Approximate values from a learned model for known or invented materials:

At the ML-r²SCAN level, tetragonal C1 Pd2 Ru2 Tm1 (space group P4/mmm) shows an interband imaginary permittivity ε″ at 0.5 eV of 47.

According to ML-r²SCAN, Pd5Cu (space group Pmma) has an interband imaginary permittivity ε″ at 0.5 eV of 100.

According to ML-r²SCAN, monoclinic Sn2 Te1 Zr6 (space group C2/m) has an interband imaginary permittivity ε″ at 0.5 eV of 60.

According to ML-r²SCAN, monoclinic Ba3 Si2 (space group C2/c) has an interband imaginary permittivity ε″ at 0.5 eV of 11.4.

At the ML-r²SCAN level, cubic Fe1 La3 Mg2 (space group Pm$\bar{3}$m) shows an interband imaginary permittivity ε″ at 0.5 eV of 71.

At the ML-r²SCAN level, orthorhombic Ga2 Sb1 (space group Pnma) shows an interband imaginary permittivity ε″ at 0.5 eV of 73.

At the ML-r²SCAN level, orthorhombic Au3 Ba1 Ni1 (space group Cmcm) shows an interband imaginary permittivity ε″ at 0.5 eV of 42.8.

According to ML-r²SCAN, tetragonal Au5 Mg2 Pt2 Sr3 Zr1 (space group P4/mmm) has an interband imaginary permittivity ε″ at 0.5 eV of 74.

According to ML-r²SCAN, Sr2Au3Ge (space group Fmmm) has an interband imaginary permittivity ε″ at 0.5 eV of 45.3.

According to ML-r²SCAN, tetragonal Al4 La2 Pd3 Pt1 (space group P$\bar{4}$m2) has an interband imaginary permittivity ε″ at 0.5 eV of 95.

At the ML-r²SCAN level, orthorhombic B6 Ni1 Zr2 (space group Pbam) shows an interband imaginary permittivity ε″ at 0.5 eV of 65.

According to ML-r²SCAN, orthorhombic Cu6 Mg2 Si3 (space group Ibam) has an interband imaginary permittivity ε″ at 0.5 eV of 88.

At the ML-r²SCAN level, PdPt5As (space group P4/mmm) shows an interband imaginary permittivity ε″ at 0.5 eV of 88.

According to ML-r²SCAN, trigonal Au1 Hf1 Ni1 Pt1 (space group P$\bar{3}$m1) has an interband imaginary permittivity ε″ at 0.5 eV of 38.0.

At the ML-r²SCAN level, orthorhombic Ca2 Rh1 Sr1 (space group Pnma) shows an interband imaginary permittivity ε″ at 0.5 eV of 50.

According to ML-r²SCAN, Sc2Rh3P (space group R-3m) has an interband imaginary permittivity ε″ at 0.5 eV of 46.

According to ML-r²SCAN, tetragonal Ca1 Ir2 Zr1 (space group P4/mmm) has an interband imaginary permittivity ε″ at 0.5 eV of 54.

At the ML-r²SCAN level, cubic In5 Rh1 Sc6 (space group Fm$\bar{3}$m) shows an interband imaginary permittivity ε″ at 0.5 eV of 65.

According to ML-r²SCAN, BaGa2Si4 (space group Fddd) has an interband imaginary permittivity ε″ at 0.5 eV of 17.7.

According to ML-r²SCAN, tetragonal Ge1 Ru3 Sc4 (space group P4/mmm) has an interband imaginary permittivity ε″ at 0.5 eV of 53.

At the ML-r²SCAN level, Ba6Ca3Mg4Pd3Ru2 (space group I4/mmm) shows an interband imaginary permittivity ε″ at 0.5 eV of 50.

At the ML-r²SCAN level, La5Al10Pd4Rh6 (space group Pmm2) shows an interband imaginary permittivity ε″ at 0.5 eV of 76.

At the ML-r²SCAN level, YMg3Al3 (space group P63/m) shows an interband imaginary permittivity ε″ at 0.5 eV of 112.

According to ML-r²SCAN, hexagonal Be5 Zr1 (space group P6/mmm) has an interband imaginary permittivity ε″ at 0.5 eV of 37.2.